# A fitted model's guesses for real and hypothetical materials

ML-r2SCAN gives (Al2O3)0.547(Y2O3)0.162(ZrO2)0.291 glass (remark: a learned potential made the glass) a static dielectric constant ε0 of 13.0.
ML-r2SCAN+rVV10 gives Mg3SiSn3B2Ir3 (R3m) a plasma frequency of 4.03 eV.
ML-r2SCAN+rVV10 gives LaOF (001) [P4/nmm] on a Ni3S2 (10-11) [R32] substrate (remark: this method failed a lab check) a work of separation of 0.91 J/m^2.
ML-HSE06 predicts that the (221) facet of silicon dioxide (SiO2) (P4_2/mnm, No. 136) (from the bulk band edges) has an ionization energy of 9.33 eV.